# Surrogate-model predictions for possibly hypothetical materials

Q: What does ML-HSE give for Hf9Zn6N16 (P-42m)?
A: The estimated Eg is 1.9 eV.

Q: What does ML-HSE give for Gd2GeB2O8 (Pbam)?
A: The estimated Eg is 6.2 eV.

Task: estimate the ML-HSE result for Ga2InBO6 (P-1).
Answer: estimated Eg 4.3 eV

Task: estimate the ML-HSE result for W3BeMgO8 (P3m1).
Answer: estimated Eg 2.6 eV

Q: What does ML-HSE give for Ag2Ni2O5 (Fmmm)?
A: The estimated Eg is 0.0 eV.

Q: What does ML-DD-r2SCANH with spin-orbit coupling give for Pa3CsO2N4 (P222_1)?
A: The estimated Eg is 2.9 eV.

Q: What does ML-evGW0 give for Al5InGe3O15 (P-1)?
A: The estimated Eg is 6.6 eV.

Task: estimate the ML-HSE result for Ag2MnGeTe2O2 (Pmn21).
Answer: estimated Eg 1.2 eV

Task: estimate the ML-HSE result for BiFr8Cl2O3 (Cm).
Answer: estimated Eg 1.0 eV

Q: What does ML-HSE give for KICl2 (Pnma)?
A: The estimated Eg is 3.4 eV.

Q: What does ML-HSE give for Sr2HfS4 (I4/mmm)?
A: The estimated Eg is 1.5 eV.

Q: What does ML-HSE06+D3 give for Cd4CaS5 (R3m)?
A: The estimated Eg is 2.5 eV.

Q: What does ML-HSE give for Cu2AuGaSe4 (I-42m)?
A: The estimated Eg is 0.0 eV.

Q: What does ML-HSE give for Gd(SeO3)As (P21/m)?
A: The estimated Eg is 3.6 eV.

Task: estimate the ML-HSE result for YNdCl3 (C2/m) (remark: 4f levels left out).
Answer: estimated Eg 1.1 eV

Task: estimate the ML-HSE result for La4Cs2O4Te3 (I4/mmm).
Answer: estimated Eg 2.6 eV